Estimates, from a fitted model

For each compound: ML-estimated direct gap [electron volts]; ML-estimated heat of formation [eV/at.]; ML-estimated Debye temperature [kelvins]; ML-estimated total thermal conductivity [W/(m K)]
EuBiO3 1.95, -2.44, 302, 2.7
YbMg2O4 2.81, -3.20, 528, 5.5
Fm-3m Na3TaO4 5.33, -2.55, 409, 2.7
Ge4C3 3.02, 0.21, 647, 130
Rb2HfCl6 5.47, -2.30, 161, 0.9
TlHg3Se2F3 3.00, -1.05, 142, 0.51
CdHI 3.54, -0.29, 125, 1.0
RuSe1.88S0.12 1.29, -0.57, 403, 8
BaTi4Cu3O12 2.15, -2.61, 552, 2.9
Zr3Sb2I9N3H18 1.99, -0.55, 158, 1.2
Sr5Si1.5Ge1.5 0.52, -0.55, 243, 0.9
SnAg4Se4 0.99, -0.24, 143, 0.23
Rb2AgBi(ClH2)2 2.88, -0.68, 150, 0.65
BaDyAgSe3 2.34, -1.74, 210, 0.9
Cm Ge3B3Ir 1.28, -0.16, 454, 9
HfBiSe3ICl12 2.88, -0.95, 138, 0.55
Si0.1Sn0.93Te 0.24, -0.29, 187, 1.4
KCl0.9Br0.1 7.67, -2.25, 222, 3.7
MoAl0.001S1.999 1.89, -1.00, 305, 90
GeS0.16Se0.84 1.24, -0.29, 229, 1.3
Gd2Cs4Ta2O13 4.50, -2.64, 284, 2.3
Mg0.9603Zn0.0097Ga1.98O4 5.54, -2.55, 623, 12
Ba1.95Sr0.05Sb2O7 3.75, -2.40, 429, 2.5
MgCuAs2O7 3.19, -1.69, 436, 3.9
TaMg2BiO6 4.12, -2.60, 423, 1.9
Ru0.9Ir0.1Se2 1.08, -0.55, 380, 7.1
MgAs2O6 5.89, -1.90, 622, 12
SrHoAgS3 2.88, -1.84, 263, 1.2
CsLi6InP2 1.64, -0.59, 319, 1.7
Mn2Os2O7 0.40, -1.49, 442, 5.5
O7As2Er2 5.58, -2.71, 389, 4.1
Li2MgCl4 7.88, -2.16, 335, 1.9